monoclinic Ba1 Mg2 Si2 (P2_1/m) / ML-DFT-r2SCAN (remark: without LO-TO splitting) / top optical phonon 355 cm-1
tetragonal As1 Ce1 N1 Ru1 (P4/nmm) / ML-DFT-r2SCAN (remark: without LO-TO splitting) / top optical phonon 604 cm-1
tetragonal Ge2 Ir2 Y1 (I4/mmm) / ML-DFT-r2SCAN (remark: without LO-TO splitting) / top optical phonon 287 cm-1
monoclinic Bi2 Ca2 Cr3 O12 Zn1 (Cm) / ML-DFT-r2SCAN (remark: without LO-TO splitting) / top optical phonon 718 cm-1
triclinic C5H7N11O6 (P-1) / ML-DFT-r2SCAN (remark: without LO-TO splitting) / top optical phonon 3183 cm-1
orthorhombic As1 B1 O3 (Pmm2) / ML-DFT-r2SCAN (remark: without LO-TO splitting) / top optical phonon 1378 cm-1
VAgIr2Br2 (I41/amd) / ML-r2SCAN+rVV10 (remark: without LO-TO splitting) / top optical phonon 297 cm-1
orthorhombic Mo6 S6 Se2 Th1 (Immm) / ML-DFT-r2SCAN (remark: without LO-TO splitting) / top optical phonon 431 cm-1
orthorhombic Ba1 In1 S4 Sc1 (Imma) / ML-DFT-r2SCAN (remark: without LO-TO splitting) / top optical phonon 358 cm-1
orthorhombic Fe4 Mn2 Rh3 Ti3 (Imm2) / ML-DFT-r2SCAN (remark: without LO-TO splitting) / top optical phonon 319 cm-1
Cd2Zr3O8 (P63mc) / ML-r2SCANh (remark: without LO-TO splitting) / top optical phonon 687 cm-1
Na2ZnInF8 (P2/m) / ML-DFT-r2SCAN (remark: without LO-TO splitting) / top optical phonon 531 cm-1
triclinic Ca1 La6 O20 P4 (P-1) / ML-DFT-HSE06 (remark: without LO-TO splitting) / top optical phonon 1095 cm-1
TaFeGe (Pnma) / ML-DFT-r2SCAN (remark: without LO-TO splitting) / top optical phonon 306 cm-1
triclinic Ac1 Br1 C2 O6 (P-1) / ML-DFT-r2SCAN (remark: without LO-TO splitting) / top optical phonon 1585 cm-1
rhombohedral H4 O1 Sc2 (R3m) / ML-DFT-r2SCAN (remark: without LO-TO splitting) / top optical phonon 1532 cm-1